39.9Al₂O₃–55.1HfO₂–5.1Nb₂O₅ glass (mol%) | ML-r2SCAN with HSE06's shift (remark: a learned potential made the glass; this method failed a lab check) | predicted E_Tauc: 4.55 eV
Sb₄₇Se₄₁S₁₂ glass | ML-r2SCAN with HSE06's shift (remark: a learned potential made the glass; this method failed a lab check) | predicted E_Tauc: 1.09 eV
70.2SiO₂–17B₂O₃–12.9HfO₂ glass (mol%) | ML-r2SCAN with HSE06's shift (remark: a learned potential made the glass; this method failed a lab check) | predicted E_Tauc: 6.70 eV
amorphous Ge45Sb30Te25 | ML-r2SCAN with HSE06's shift (remark: a learned potential made the glass; this method failed a lab check) | predicted E_Tauc: 0.27 eV